# ML estimates for real and hypothetical materials (not simulated directly)

We ran ML-r2SCAN+SOC on triclinic F6LiNiRh (space group P1, No. 1) and found that its valence spin splitting coefficient α is 0.0825 eV Å. We ran ML-r2SCAN+SOC on cubic AgCl6Fr2Rh (space group Fm-3m, No. 225) and found that its valence spin splitting coefficient α is 0.0000 eV Å. When H21C20SeN3O5 (space group P-1) is calculated with ML-r2SCAN+SOC, the valence spin splitting coefficient α is 0.0000 eV Å. We ran ML-r2SCAN+SOC on La2Sn2Bi2Te5S5 (space group P21/c) and found that its valence spin splitting coefficient α is 0.0000 eV Å. When tetragonal F2Ge4H7Ra4 (space group I-42d, No. 122) is calculated with ML-r2SCAN+SOC, the valence spin splitting coefficient α is 0.1288 eV Å. When AgBiGe2S6 (space group C2/c) is calculated with ML-r2SCAN+SOC, the valence spin splitting coefficient α is 0.0000 eV Å. We ran ML-r2SCAN+SOC on monoclinic BeBr4LiRb (space group P21/m, No. 11) and found that its valence spin splitting coefficient α is 0.0000 eV Å. We ran ML-r2SCAN+SOC on AgBiSBr2 (space group R3m) and found that its valence spin splitting coefficient α is 0.4288 eV Å.